These calculated values have been blurred a little, so none is exact

compound, symmetry, system, method, remark, "binding energy ((Al(Hf)-La(Hf))⁺¹ formed from Al(Hf)⁺¹ + La(Hf)⁰, positive if bound) [eV]"
monoclinic HfO2, P21/c, Al on Hf's site next to La on Hf's site, approximate DFT-HSE06, the host may rearrange around Al_Hf–La_Hf(+1); a lower state of Al_Hf–La_Hf(+1) may be missing; the host may rearrange around Al_Hf(+1), 1.55